Crystal	Symmetry	Functional	Bulk modulus (K) [GPa]
NaSi₃H₈	#59	ML-r2SCAN+rVV10	14
Ca3Al2N4	Pnna	ML-DFT-r2SCAN	111
Sr₃RhAl₃	#12	ML-DFT-r2SCAN	34
KCdB3O6	C2/c	ML-DFT-r2SCAN	35
HfCuAl	P-62m	ML-DFT-r2SCAN	142
Mg4In5La	P4/m	ML-DFT-r2SCAN	47
Zr₈MnGa₂	#71	ML-DFT-r2SCAN	99
Gd₆Lu₂ON	#139	ML-r2SCAN+rVV10	67
Y2CuZn3	Pmm2	ML-DFT-r2SCAN	74
Cr₂Pt	#227	ML-DFT-r2SCAN	182
AgRhIrS₄	#74	ML-DFT-r2SCAN	111
BaGeOS₂	#19	ML-DFT-r2SCAN	33
Nb₂W₅Mo₅	#12	ML-DFT-r2SCAN	276
HoNiCu₄	#65	ML-DFT-r2SCAN	137
Tl₃TaS₄	#217	ML-r2SCAN+rVV10	28
Sr₃Te₂S	#164	ML-r2SCAN+rVV10	42
Ba₂SrGa₂As₄	#12	ML-r2SCAN+rVV10	43
Ca9Bi3P2	P-3m1	ML-r2SCAN+rVV10	36
Sm₄ScGe₆Au₄C	#156	ML-DFT-r2SCAN	99
ScGeS₃	#148	ML-r2SCAN+rVV10	26
Ca₆Ni₇Al₁₆	#225	ML-DFT-r2SCAN	90
Ra₂GaAlS₅	#36	ML-DFT-r2SCAN	41
ScCuAuAl	#216	ML-DFT-r2SCAN	126
Ag₂Sn₂Te₃	#14	ML-r2SCAN+rVV10	29
CaYPd2	Fm-3m	ML-DFT-r2SCAN	77
BaFBi4	Pm	ML-r2SCAN+rVV10	29
Pd₆Ag₅Te	#71	ML-DFT-r2SCAN	133
Ni₁₄ZnVO₁₆	#15	ML-r2SCAN+U	211
Hf2NbNi2Rh2As4	Pm	ML-DFT-r2SCAN	165
CeCo₂Ga	#10	ML-DFT-r2SCAN	89
SrRuRh₆B₄	#47	ML-DFT-r2SCAN	225
Zn₂CoSiRh₂	#139	ML-DFT-r2SCAN	193